Estimates, from a fitted model

# ML-estimated lattice constant c [ångströms]; ML-estimated volume modulus [GPa]; ML-estimated Young's modulus [GPa]; ML-estimated Debye temperature [K]
TmSi2Ni2 (P-3m1, no. 164) = 8.24, 146, 181, 396
YbCo3C3 (P6_3/mmc, no. 194) = 6.78, 180, 204, 403
FeGd(OH)6 (P4_2/n, no. 86) = 5.89, 78, 84, 443
NdCu0.96Ag0.1As2 (P4/nmm, no. 129) = 10.83, 90, 104, 269
Nb0.4Ta0.6BO4 (I41/amd) = 5.86, 283, 396, 718
Ir0.57Cu0.43O2 (P4_2/mnm, no. 136) = 5.31, 212, 179, 407
Ag2HgSiS4 (I-42m, no. 121) = 11.23, 60, 47.6, 209
NdSnHg (P63/mmc) = 8.11, 62, 84, 210
CaCu2O2 (P-3m1, no. 164) = 7.87, 92, 82, 325
YbSI (P4/nmm, no. 129) = 12.11, 26.7, 39.8, 158
B2Co2CSe (I4/mmm, no. 139) = 10.46, 176, 241, 511
RbEu(ZnAs)4 (I4/mmm, no. 139) = 14.28, 41.3, 58, 225
YRh12B6 (R-3m) = 8.73, 236, 247, 404
Ho2MnAl4Ge2 (I4/mmm, no. 139) = 19.71, 88, 122, 334
Rb6HgS4 (P6_3mc, no. 186) = 8.34, 21.3, 24.1, 157
NdP2Rh3 (P6/mmm) = 4.598, 168, 214, 368
BaPr2ZnSe5 (I4/mcm, no. 140) = 13.42, 53, 71, 227
MoIN (R-3m, no. 166) = 14.97, 58, 87, 230
K0.95Na1.05MgC2O6 (R-3m, no. 166) = 20.84, 57, 80, 477
Hf0.91Zr0.09B2 (P6/mmm, no. 191) = 4.078, 255, 544, 726
Ge4In2Ir4Tb (I-42m, no. 121) = 9.17, 158, 173, 281
PrSiGa (P6/mmm, no. 191) = 10.97, 86, 139, 403
Cu2Ni9O14 (R-3m, no. 166) = 13.71, 175, 147, 444
SrCdAsF (P4/nmm) = 9.31, 58, 76, 281